Nb27N73 glass (ρ = 2.973 g/cm³)
functional: ML-r2SCAN with HSE06's shift
remark: a learned potential made the glass; this method failed a lab check
n(633 nm): 2.93

amorphous Ag79Hf11Ga10 oxide
functional: ML-r2SCAN with HSE06's shift
remark: a learned potential made the glass; this method failed a lab check
n(633 nm): 2.256

67TiO2-33TeO2 glass (mol%)
functional: ML-r2SCAN with HSE06's shift
remark: a learned potential made the glass; this method failed a lab check
n(633 nm): 2.319

77WO3-17SiO2-3PbO-3TiO2 glass (mol%)
functional: ML-r2SCAN with HSE06's shift
remark: a learned potential made the glass; this method failed a lab check
n(633 nm): 1.846

Al0.88Sr0.12O0.661N0.519 glass
functional: ML-r2SCAN with HSE06's shift
remark: a learned potential made the glass; this method failed a lab check
n(633 nm): 1.872

78Ta2O5-16Al2O3-6La2O3 glass (mol%)
functional: ML-r2SCAN with HSE06's shift
remark: a learned potential made the glass; this method failed a lab check
n(633 nm): 2.028

Al0.6Si0.4O1.258N0.295 glass
functional: ML-r2SCAN with HSE06's shift
remark: a learned potential made the glass; this method failed a lab check
n(633 nm): 1.697

60ZnO-26SiO2-14WO3 glass (mol%)
functional: ML-r2SCAN with HSE06's shift
remark: a learned potential made the glass; this method failed a lab check
n(633 nm): 1.823